Output of a DFT surrogate (not first-principles results):

ML-HSE06 run on AsO7Sc3 [P-1, triclinic], C atom occupying an As lattice site (CAs) (remark: further charges may be stable) finished: E(0/-1) - E_VBM = 1.1 eV
ML-r2SCAN run on Mn4Be5V6I20 [C2], (11-1) surface finished: surface energy γ = 0.1 J/m2